Machine-learning estimates, not calculations

Compound; Functional; Remark; Work of separation (WoS) [J m-2]
chalcopyrite CaGeN2 (001)/TiO2 (112) [I41/amd] interface; estimated r2SCAN+rVV10; -; 2.5
hexagonal Cr2AlC (0001)/ε-GaSe (0001) interface; estimated r2SCAN+rVV10; this method failed a lab check: work of separation; 1.4